CaAg2In8 in C2/m was studied in ML-DFT (r2SCAN), where its estimated band gap Eg equals 0.00 eV.
Within ML-r2SCAN+U, Cu3MgGe2O8 in P43212 (remark: without LO-TO splitting) is found to have an ω_max(Γ) of 778 1/cm.
the 4H-SiC/a-Zn0.6Ge0.4O1.4 interface was studied in ML-r2SCAN with hybrid band edges (remark: a learned potential made the glass; this method failed a lab check), where its conduction band discontinuity (insulator relative to the semiconductor) equals -0.93 eV.
A (-111) slab of Sc4B3C4 in P-1 was studied in ML-DFT (r2SCAN), where its E_surf equals 1.45 J/m2.
Within ML-DFT (r2SCAN), amorphous Zr90La10 oxynitride with 40% N (remark: a learned potential made the glass) is found to have a static relative permittivity εr of 28.5.
Sr2CaTeO6 in P21/c was studied in ML-hybrid DFT (HSE06), where its estimated band gap Eg equals 5.42 eV.
A (310) slab of Eu3ReN3 in Cmcm was studied in ML-DFT (r2SCAN), where its E_surf equals 0.95 J/m2.
amorphous Sb28Si5Te61S6 was studied in ML-r2SCAN+rVV10 (remark: a learned potential made the glass), where its gravimetric density equals 5.49 g cm⁻³.
Within ML-DFT (LDA), a (120) slab of Zn5TeS4 in I-4 is found to have an E_vac − E_VBM of 6.03 eV.
Within an ML model of a dielectric-dependent hybrid with spin–orbit coupling, KTa0.25Sb0.75O3/Sr0.5Ca0.5HfO3 on BaSn0.25Ti0.75O3(001) (remark: this method failed a lab check) is found to have an Ev(first layer) - Ev(second layer) of -0.15 eV.
Neutral v_O in NiTiO3 in C2/c (in the oxygen-rich limit) was studied in ML-DFT (r2SCAN), where its energy of formation equals 5.05 eV.
InZr2S3 in P-6m2 was studied in ML-DFT (r2SCAN), where its formation energy from the elements equals -1.49 eV atom⁻¹.
Within ML-DFT (r2SCAN), a Sb3Ti gate electrode on a-HfO2, with 2 O/nm² at the interface (remark: a learned potential made the glass) is found to have an unrelaxed Wad of 1.84 J/m2.
Within ML-r2SCAN+rVV10, a (01-15) slab of SnGe7S8 in R3m is found to have an E_surf of 0.40 J/m2.
PaBiH2O5 in P-1 was studied in ML-DFT (r2SCAN), where its electron effective mass equals 8.2 m_e.
Within ML-r2SCAN+rVV10, orthorhombic HfSi(001)/rhombohedral ZnPtF6(01-12) (remark: this method failed a lab check) is found to have a work of separation W_sep of 2.90 J/m2.
the Ga0.625In0.375Sb/Ga0.8125Al0.1875Sb heterojunction, (001) orientation, at the in-plane lattice constant of AlAs0.125Sb0.875 was studied in ML-HSE06 with spin–orbit coupling (remark: this method failed a lab check), where its Ec(second layer) - Ec(first layer) equals 0.26 eV.
Within ML-DFT (r2SCAN), a Ta3Ag gate electrode on a-HfO2 (remark: a learned potential made the glass; this method failed a lab check) is found to have a metal gate effective work function of 3.74 eV.
Within ML-DFT (r2SCAN), VNiZn in Cmcm is found to have a bulk modulus K of 166 GPa.
Within ML-r2SCAN+rVV10, amorphous Te53Bi41Hf6 oxide (remark: a learned potential made the glass) is found to have an elastic modulus (E) of 43.9 GPa.
a largely disordered Be3Ni gate electrode on a-ZrO2 was studied in ML-DFT (r2SCAN) (remark: a learned potential made the glass), where its unrelaxed Wad equals 3.46 J/m2.
Within ML-r2SCAN with HSE06's shift, melt-quenched amorphous As26S45Sb22Se7 (remark: a learned potential made the glass; this method failed a lab check) is found to have an estimated Tauc-plot optical bandgap of 1.60 eV.
X1 phase Y2SiO5 was studied in ML-DFT-PBEsol, where its static εr equals 13.9.
Within an ML model of a dielectric-dependent hybrid with spin–orbit coupling, the β-Al0.5In0.25Ga1.25O3/β-Ga0.5Al1.5O3 heterojunction, (010) orientation, at the in-plane lattice constant of β-Al0.75In0.5Ga0.75O3 (remark: this method failed a lab check) is found to have an Ec(second layer) - Ec(first layer) of 1.14 eV.